Learned estimates of DFT results for possibly hypothetical materials:

When As1 Cd3 Te2 [Cmc21, orthorhombic] is calculated with ML-HSE06 hybrid DFT, the estimated Eg is 0.00 eV. We ran ML-HSE06 hybrid DFT on Au2 Ba3 Cl5 I5 Sr3 [P-1, triclinic] and found that its estimated Eg is 3.07 eV. When B5 Mg1 Nd1 O10 [P-4m2, tetragonal] is calculated with ML-HSE06 hybrid DFT (remark: 4f levels left out), the estimated Eg is 7.34 eV. We ran ML-HSE06 hybrid DFT on ScWMoO6 [P-31c] and found that its estimated Eg is 2.01 eV. We ran ML-G0W0 with spin-orbit coupling on S5 Sn1 Tm2 [Imm2, orthorhombic] (remark: 4f levels left out) and found that its estimated Eg is 2.92 eV. We ran ML-HSE06 hybrid DFT on Ag2 P1 Rb1 Se4 [I-42m, tetragonal] and found that its estimated Eg is 1.36 eV. We ran ML-HSE06 hybrid DFT on Ca8 Cu1 N2 [C2/m, monoclinic] and found that its estimated Eg is 0.00 eV. We ran ML-GW (G0W0 from r2SCAN) on Al1 As1 S1 [Pca21, orthorhombic] and found that its estimated Eg is 2.22 eV. When Al1 O3 Sc8 Te4 [R-3m, rhombohedral] is calculated with ML-HSE06 hybrid DFT, the estimated Eg is 0.00 eV. We ran ML-HSE06 hybrid DFT on Br1 Ce1 N9 Si6 [R3, rhombohedral] and found that its estimated Eg is 2.27 eV. When K2 O7 Pb2 Si2 [P-3m1, trigonal] is calculated with ML-GW (G0W0 from r2SCAN), the estimated Eg is 5.37 eV. We ran ML-HSE06 hybrid DFT on Cu1 K1 S4 Tb2 [Cmcm, orthorhombic] (remark: 4f levels left out) and found that its estimated Eg is 1.83 eV. When RbLaTa2O7 [P4/mmm] is calculated with ML-HSE06 hybrid DFT, the estimated Eg is 3.70 eV. When Ca3 La4 Sb12 Sr9 [P-31m, trigonal] is calculated with ML-HSE06 hybrid DFT, the estimated Eg is 0.52 eV. We ran ML-HSE06 hybrid DFT on C10 Cl6 S2 [Pc, monoclinic] and found that its estimated Eg is 2.54 eV. We ran ML-HSE06+D3 on Ge1 S1 [Ama2, orthorhombic] and found that its estimated Eg is 1.12 eV.